Estimates, from a fitted model

Columns: ML-estimated band gap [eV]; ML-estimated heat conductivity [W/(m K)]; ML-estimated Debye temperature θ_D [kelvin]; ML-estimated mean atomic volume [Å^3]; ML-estimated Young's modulus [GPa]
TbAgTe$_{2}$: 1.1 0.91 182 29 56
RbSi$_{5}$BS$_{12}$: 3.7 1.32 264 24 31.6
CdHg4Te4Se: 0.21 0.64 141 33 38.2
KCaCu$_{3}$Br$_{9}$: 2.0 0.74 141 28 19.2
TlInSiO$_{4}$: 3.6 2.17 323 14.7 97
GdIO: 4.5 2.73 199 25 57
SnCuSF: 1.9 1.02 253 17.4 60
TeC$_{3.84}$Hf$_{0.16}$N$_{4}$: 3.2 3.32 182 19.1 14.6
Sn$_{0.96}$Cu$_{0.04}$S$_{2}$: 1.9 3.56 235 23 52
Bi$_{2}$S$_{0.03}$Se$_{2.97}$: 0.35 1.08 178 28 48.5
Ta0.92Dy0.08Cl3 (space group Fd-3m): 1.3 1.47 182 25 34.2
La$_{2}$Ga$_{0.33}$Sb$_{0.4}$Bi$_{0.6}$S$_{5}$: 1.7 0.74 253 24 67
Mo$_{0.82}$W$_{0.18}$O$_{0.78}$Se$_{1.22}$: 1.5 14.7 277 17.1 99
K2NaTaS4: 3.2 0.98 182 28 20.7
Na0.59K0.41AsSe2: 1.9 0.89 173 28 25.1
SrGd$_{3}$Y$_{2}$In$_{3}$O$_{13}$: 4.5 2.09 410 13.9 165
Sc$_{2}$Ge$_{2}$Ba$_{2}$O$_{9}$: 4.9 2.68 428 14.5 133
CuF$_{6}$N$_{2}$Cl$_{2}$: 3.1 1.18 183 16.2 14.7
Sn$_{0.65}$Ca$_{0.35}$Se: 1.0 0.94 232 27 64
Mg$_{0.77}$Zn$_{0.23}$O (space group P6$_{3}$mc, hexagonal): 5.5 11.8 722 9.9 235
Li2In0.8Sc1.2GeSe6: 2.1 1.20 229 24 46.8
Sr$_{3}$P$_{2}$: 1.4 1.77 264 31 54
InAlO$_{3}$: 4.3 13.7 605 10.7 268
Cu0.05Li0.95La2TaO6: 3.4 2.35 377 12.7 146